Estimated by a model fitted to DFT

According to ML-predicted r2SCAN+rVV10, Ia-3 Dy2O3(110) on R-3c LaAlO3(10-14) has a separation work of 2.2 J m⁻².

At the ML-predicted r2SCAN+rVV10 level, Fm-3m InTe(111) on I4/mmm Bi2O2Se(101) (remark: this method failed a lab check: work of separation) shows a separation work of 0.6 J m⁻².

According to ML-predicted r2SCAN+rVV10, titanium nitride (001) bonded to N-terminated molybdenum mononitride (11−20) (remark: this method has passed no lab check, and failed one on pairs that react) has an ideal work of separation (W_sep) of 1.6 J m⁻².

According to ML-predicted r2SCAN+rVV10, titanium aluminide (101) (P4/mmm) on a ScPt3(111) (Pm-3m) substrate has a separation work of 4.8 J m⁻².

At the ML-predicted r2SCAN+rVV10 level, SmSI(0001) (R-3m) on a barium tritelluride (101) (P-421m) substrate shows a separation work of 0.2 J m⁻².

At the ML-predicted r2SCAN+rVV10 level, molybdenum disilicide (001) (I4/mmm) on a nickel subsulfide (01-12) (R32) substrate shows a separation work of 3.2 J m⁻².

According to ML-predicted r2SCAN+rVV10, Pm-3m Ni3Ge(100) on Pnma SrRuO3(010) has a separation work of 3.7 J m⁻².

According to ML-predicted r2SCAN+rVV10, molybdenum dioxide (001) (P42/mnm) on a Ti2InN(0001) (P63/mmc) substrate has a separation work of 4 J m⁻².

According to ML-predicted r2SCAN+rVV10, TaRu(101) (P4/mmm) on a hafnium oxide (110) (Fm-3m) substrate (remark: this method failed a lab check: work of separation) has a separation work of 2.6 J m⁻².

According to ML-predicted r2SCAN+rVV10, SrHg(111) (Pm-3m) on a La2Pd2O5(110) (P42/m) substrate (remark: this method failed a lab check: work of separation) has a separation work of 1.8 J m⁻².

At the ML-predicted r2SCAN+rVV10 level, Pm-3m HoMg(100) on P43212 ZnP2(001) (remark: this method failed a lab check: work of separation) shows a separation work of 2.2 J m⁻².

At the ML-predicted r2SCAN+rVV10 level, P4/mcc NbTe4(100) on P-3m1 SnSe2(0001) (remark: this method failed a lab check: work of separation) shows a separation work of 0.3 J m⁻².

According to ML-predicted r2SCAN+rVV10, titanium diantimonide (101) (I4/mcm) on a HfMo2(111) (Fd-3m) substrate has a separation work of 3.6 J m⁻².

According to ML-predicted r2SCAN+rVV10, NdCd(111) (Pm-3m) on a barium oxide (100) (Fm-3m) substrate (remark: this method failed a lab check: work of separation) has a separation work of 1 J m⁻².

At the ML-predicted r2SCAN+rVV10 level, Nb3Pt(100) (Pm-3n) on a Cr5B3(001) (I4/mcm) substrate shows a separation work of 5.8 J m⁻².

According to ML-predicted r2SCAN+rVV10, gadolinium antimonide (100) (Fm-3m) on a MgAu(100) (Pm-3m) substrate has a separation work of 1.6 J m⁻².

At the ML-predicted r2SCAN+rVV10 level, P6/mmm YCu5(10-10) on R-3m Ti5Al2C3(0001) shows a separation work of 3.6 J m⁻².

At the ML-predicted r2SCAN+rVV10 level, Fd-3m YIr2(110) on Cmcm Pd3Te2(010) shows a separation work of 3.1 J m⁻².

At the ML-predicted r2SCAN+rVV10 level, cobalt disilicide (111) (Fm-3m) on an yttrium oxyfluoride (0001) (R-3m) substrate (remark: this method failed a lab check: work of separation) shows a separation work of 0.6 J m⁻².

At the ML-predicted r2SCAN+rVV10 level, Si3Ge(110) (P-4m2) [diamond structure (100)] on a Bi2Al4O9(001) (Pbam) substrate shows a separation work of 2 J m⁻².

At the ML-predicted r2SCAN+rVV10 level, YZn(110) (Pm-3m) on a CaAg(111) (Cmcm) substrate shows a separation work of 1.6 J m⁻².

According to ML-predicted r2SCAN+rVV10, Fd-3m Ti2C(100) on Pm-3m NbIr3(100) has a separation work of 4.8 J m⁻².

At the ML-predicted r2SCAN+rVV10 level, Pm-3m YZn(111) on R-3m PdCoO2(0001) shows a separation work of 5.1 J m⁻².

At the ML-predicted r2SCAN+rVV10 level, nickel(II) sulfide (02-21) (R3m) on a SrMg2N2(10-11) (P-3m1) substrate (remark: this method failed a lab check: work of separation) shows a separation work of 1.1 J m⁻².